At the ML-r²SCAN+rVV10 level, amorphous Ta52Al27Hf11Co10 oxide (remark: a learned potential made the glass) shows a Young modulus of 108 GPa. At the ML-r2SCAN level, amorphous Fe68B7Si16P9 (remark: a learned potential made the glass; the modulus is about 15% above a fully relaxed glass's) shows a Young modulus of 162 GPa. At the ML-r²SCAN+rVV10 level, amorphous Ge63Ta37 oxide (remark: a learned potential made the glass) shows a Young modulus of 66 GPa. According to ML-r²SCAN+rVV10, amorphous Ge₀.₂₇Si₀.₄₇Te₀.₀₉Se₀.₁₇ (remark: a learned potential made the glass) has a Young modulus of 64 GPa. According to ML-r²SCAN+rVV10, amorphous YZrAlSiOxNy (Y:Zr:Al:Si = 39:35:17:9, O:N = 79:21) (remark: a learned potential made the glass) has a Young modulus of 126 GPa. At the ML-r²SCAN+rVV10 level, amorphous Ti63Ba33Al4 oxide (remark: a learned potential made the glass) shows a Young modulus of 75 GPa. At the ML-r²SCAN+rVV10 level, amorphous B74N22H4 at 2.889 g/cm³ (remark: a learned potential made the glass) shows a Young modulus of 529 GPa. According to ML-r²SCAN+rVV10, amorphous In42Al26Zn23Nb9 oxide (remark: a learned potential made the glass) has a Young modulus of 109 GPa. According to ML-r²SCAN+rVV10, amorphous Nb45Si30Al25 oxynitride with 38% N (remark: a learned potential made the glass) has a Young modulus of 135 GPa. At the ML-r2SCAN level, amorphous Fe70B25Mo5 (remark: a learned potential made the glass; the modulus is about 15% above a fully relaxed glass's) shows a Young modulus of 189 GPa. According to ML-r²SCAN+rVV10, amorphous Ba₀.₆₅Ge₀.₁₉Hf₀.₁₆O₁.₃₅ (remark: a learned potential made the glass) has a Young modulus of 49.7 GPa. According to ML-r²SCAN+rVV10, amorphous Ni₀.₄₆Se₀.₅₄ (remark: a learned potential made the glass) has a Young modulus of 38.4 GPa. According to ML-r²SCAN+rVV10, amorphous Fe72Mn17Zn11 oxide (remark: a learned potential made the glass) has a Young modulus of 93 GPa. At the ML-r2SCAN level, amorphous Fe68B19Ni13 (remark: a learned potential made the glass; the modulus is about 15% above a fully relaxed glass's) shows a Young modulus of 167 GPa. At the ML-r²SCAN+rVV10 level, amorphous Hf₀.₄Zr₀.₃₅La₀.₁₇Nb₀.₀₈O₁.₉₅₅ (remark: a learned potential made the glass) shows a Young modulus of 124 GPa. According to ML-r²SCAN+rVV10, amorphous Zr₀.₀₈C₀.₈₂N₀.₀₄H₀.₀₆ (2.647 g/cm3) (remark: a learned potential made the glass) has a Young modulus of 360 GPa. At the ML-r²SCAN+rVV10 level, amorphous Co57Ti20Al17Si6 oxynitride with 11% N (remark: a learned potential made the glass) shows a Young modulus of 115 GPa. According to ML-r2SCAN, amorphous Fe₀.₉₂Hf₀.₀₈ (remark: a learned potential made the glass; the modulus is about 15% above a fully relaxed glass's) has a Young modulus of 142 GPa. According to ML-r²SCAN+rVV10, amorphous Ge₀.₁₈Si₀.₀₇Te₀.₇₅ (remark: a learned potential made the glass) has a Young modulus of 19.2 GPa. According to ML-r²SCAN+rVV10, amorphous Ti₀.₁₂Si₀.₁₉B₀.₆₉ (2.067 g/cm3) (remark: a learned potential made the glass) has a Young modulus of 177 GPa. At the ML-r2SCAN level, amorphous Fe₀.₅₁Zr₀.₄₅W₀.₀₄ (remark: a learned potential made the glass; the modulus is about 15% above a fully relaxed glass's) shows a Young modulus of 88 GPa. At the ML-r²SCAN+rVV10 level, amorphous Al₀.₄₄La₀.₄Si₀.₁₆O₁.₅₈ (remark: a learned potential made the glass) shows a Young modulus of 91 GPa. At the ML-r²SCAN+rVV10 level, amorphous Al78Si22 oxynitride with 16% N (remark: a learned potential made the glass) shows a Young modulus of 156 GPa. At the ML-r²SCAN+rVV10 level, amorphous Ga₀.₅₂Si₀.₂₂Zn₀.₁₄In₀.₁₂O₁.₅₄ (remark: a learned potential made the glass) shows a Young modulus of 95 GPa.